According to ML-r2SCAN+rVV10 with HSE06 band edges, AgMg(110) on ZnTiO3(10−14) (ilmenite structure) has a Schottky barrier height for electrons of 0.91 eV. At the ML-r2SCAN+rVV10 with HSE06 band edges level, the wolframite-structured ZnWO4(010)–TiN(001) interface shows a Schottky barrier height for electrons of 0.16 eV. According to ML-r2SCAN+rVV10 with HSE06 band edges, Ni(001) on InTaO4(010) (wolframite structure) has a Schottky barrier height for electrons of 1.78 eV. According to ML-r2SCAN+rVV10 with HSE06 band edges, the rhombohedral trifluoride-structured AlF3(11−20)–Co(0001) interface has a Schottky barrier height for electrons of 2.21 eV. According to ML-r2SCAN+rVV10 with HSE06 band edges, the Mg-terminated cubic perovskite-structured KMgF3(001)–Tl(0001) interface has a Schottky barrier height for electrons of 4.08 eV. At the ML-r2SCAN+rVV10 with HSE06 band edges level, the fluorite-structured SrF2(111)–Pb(001) interface shows a Schottky barrier height for electrons of 3.50 eV. At the ML-r2SCAN+rVV10 with HSE06 band edges level, the ilmenite-structured ZnTiO3(0001)–Ni(111) interface shows a Schottky barrier height for electrons of 2.08 eV. According to ML-r2SCAN+rVV10 with HSE06 band edges, the scheelite-structured SrMoO4(001)–Co(0001) interface has a Schottky barrier height for electrons of 0.98 eV. At the ML-r2SCAN+rVV10 with HSE06 band edges level, the orthorhombic perovskite-structured SrSnO3(001)–Sr(111) interface shows a Schottky barrier height for electrons of -0.28 eV. At the ML-r2SCAN+rVV10 with HSE06 band edges level, the wurtzite-structured GaN(10−10)–Ir(001) interface shows a Schottky barrier height for electrons of 1.65 eV. According to ML-r2SCAN+rVV10 with HSE06 band edges, the wurtzite-structured ZnO(10−10)–Ta(110) interface has a Schottky barrier height for electrons of -0.27 eV. At the ML-r2SCAN+rVV10 with HSE06 band edges level, the C(001) (diamond type)–Mo(110) interface shows a Schottky barrier height for electrons of 4.25 eV. According to ML-r2SCAN+rVV10 with HSE06 band edges, the Ga2O3(11−20) (corundum type)–Ru(0001) interface has a Schottky barrier height for electrons of 1.08 eV. According to ML-r2SCAN+rVV10 with HSE06 band edges, the antifluorite-structured Li2O(111)–Mo(110) interface has a Schottky barrier height for electrons of 4.78 eV. At the ML-r2SCAN+rVV10 with HSE06 band edges level, the orthorhombic perovskite-structured LaScO3(010)–Sb(0001) interface shows a Schottky barrier height for electrons of 2.94 eV. According to ML-r2SCAN+rVV10 with HSE06 band edges, the Ga2O3(010) (β-gallia type)–TiAl(101) interface has a Schottky barrier height for electrons of 0.39 eV. At the ML-r2SCAN+rVV10 with HSE06 band edges level, Sb(0001) on ZrO2(111) (baddeleyite structure) shows a Schottky barrier height for electrons of 1.63 eV. According to ML-r2SCAN+rVV10 with HSE06 band edges, the scheelite-structured LiYF4(112)–Ta(110) interface has a Schottky barrier height for electrons of 3.61 eV. At the ML-r2SCAN+rVV10 with HSE06 band edges level, the Ca-terminated orthorhombic perovskite-structured CaZrO3(010)–Ru(0001) interface shows a Schottky barrier height for electrons of 2.07 eV. At the ML-r2SCAN+rVV10 with HSE06 band edges level, the bismite-structured Bi2O3(010)–Pb(001) interface shows a Schottky barrier height for electrons of 1.12 eV. At the ML-r2SCAN+rVV10 with HSE06 band edges level, W(110) on In2O3(0001) (corundum structure) shows a Schottky barrier height for electrons of -0.72 eV. According to ML-r2SCAN+rVV10 with HSE06 band edges, the rock salt-structured NaCl(110)–Al(001) interface has a Schottky barrier height for electrons of 2.66 eV. According to ML-r2SCAN+rVV10 with HSE06 band edges, the cubic perovskite-structured KTaO3(110)–Re(0001) interface has a Schottky barrier height for electrons of -0.20 eV. According to ML-r2SCAN+rVV10 with HSE06 band edges, CuZn(110) on CaMoO4(001) (scheelite structure) has a Schottky barrier height for electrons of 0.60 eV. According to ML-r2SCAN+rVV10 with HSE06 band edges, AgMg(110) on LaPO4(001) (monazite structure) has a Schottky barrier height for electrons of 2.26 eV. According to ML-r2SCAN+rVV10 with HSE06 band edges, Ag(001) on Bi2O3(−101) (bismite structure) has a Schottky barrier height for electrons of 1.43 eV. According to ML-r2SCAN+rVV10 with HSE06 band edges, the fluorite-structured SrF2(110)–Fe(110) interface has a Schottky barrier height for electrons of 3.24 eV. According to ML-r2SCAN+rVV10 with HSE06 band edges, the rock salt-structured LiF(110)–Cr(110) interface has a Schottky barrier height for electrons of 5.23 eV. At the ML-r2SCAN+rVV10 with HSE06 band edges level, the wolframite-structured MgWO4(010)–Sc(0001) interface shows a Schottky barrier height for electrons of 0.51 eV. According to ML-r2SCAN+rVV10 with HSE06 band edges, Cd(0001) on YF3(010) (β-YF3 structure) has a Schottky barrier height for electrons of 3.36 eV. At the ML-r2SCAN+rVV10 with HSE06 band edges level, Zr(0001) on Al2O3(11−20) (corundum structure) shows a Schottky barrier height for electrons of 2.76 eV. At the ML-r2SCAN+rVV10 with HSE06 band edges level, the SrO-terminated cubic perovskite-structured SrTiO3(001)–Ir(001) interface shows a Schottky barrier height for electrons of 1.02 eV.